Output of a DFT surrogate for known or invented materials.

1. Hf9Co3Si4B60 [Cmmm]: ML-r2SCAN estimated E_g 0.00 eV
2. cubic IrP3(100)/cubic AgBr(100): ML-r2SCAN+rVV10 (remark: this method failed a lab check) work of separation 0.71 J/m^2
3. Sc2GeCl [R-3m], neutral scandium vacancy, Sc-rich regime: ML-r2SCAN formation enthalpy 1.75 eV
4. Co3Bi [Pmna]: ML-r2SCAN+rVV10 K_0 62 GPa
5. LaCrTe2 [Cm]: ML-r2SCAN and r2SCAN+rVV10 total (electronic + ionic) dielectric constant 21.4
6. (In2O3)0.389(MgO)0.611 glass: ML-r2SCAN with HSE06's shift (remark: a learned potential made the glass; this method failed a lab check) estimated E_g (Tauc) 2.52 eV
7. beta-NaTiO(PO4): ML-r2SCAN ε_∞ 3.47
8. (SiO2)0.734(La2O3)0.19(Al2O3)0.076 glass: ML-r2SCAN+rVV10 (remark: a learned potential made the glass) density 3.81 g/cm³